# ML estimates (not calculations)

When an O antisite on the Ga site in AuGaO₂ in I4̄2d is calculated with ML-HSE06 (remark: further charges may be stable), the transition level above valence band (0/-1) is 0.50 eV.